Machine-learning estimates, not calculations

ML-predicted r2SCAN+rVV10 gives a film of cubic ScAs(100) on cubic LiCl(100) (remark: this method failed a lab check: work of separation) an ideal work of separation of 0.3 J m-2.

ML-predicted r2SCAN+rVV10 gives a film of cubic MgPd(110) on orthorhombic ZrPtGe(001) an ideal work of separation of 2.8 J m-2.

ML-predicted r2SCAN+rVV10 gives Bi(0001) on W5Si3-type W5Si3(101) (remark: this method has passed no lab check, and failed one on pairs that react) an ideal work of separation of 1.5 J m-2.

ML-predicted r2SCAN+rVV10 gives Sr(111) on SiO2(100) (rutile type) (remark: this method failed a lab check: a work of adhesion's change between two substrates) an ideal work of separation of 0.9 J m-2.

ML-predicted r2SCAN+rVV10 gives a film of trigonal Sc2C(10-10) on fluorite-type DyH2(111) an ideal work of separation of 1.6 J m-2.

ML-predicted r2SCAN+rVV10 predicts that P21/m ZrTe3(10-1) on Pm-3m MgAu(111) has an ideal work of separation of 1.2 J m-2.

ML-predicted r2SCAN+rVV10 predicts that a film of trigonal Li2ZrF6(10-10) on rhombohedral LiCoO2(0001) has an ideal work of separation of 0.8 J m-2.

ML-predicted r2SCAN+rVV10 predicts that Bi(0001) on Y-ended YB2(11−21) (aluminium diboride structure) (remark: this method has passed no lab check, and failed one on pairs that react) has an ideal work of separation of 1.3 J m-2.